ML-r2SCAN with HSE06 band edges predicts that a Ni substitutional on Al (NiAl) in Al2AsN in P-4m2, No. 115 (in the growth that favours it most) (remark: further charges may be stable) has a formation energy E_f of the defect with charge -1 for a Fermi level at the top of the valence band of 3.1 eV.